Estimates from a network trained on simulations for materials that may not exist (not first-principles results)

Formula	Symmetry	Theory	Mean atomic volume [Å³ per atom]
Sr3RuO5	P4/mbm	ML-r²SCAN	15
V5Se8	C2/m	ML-r²SCAN	20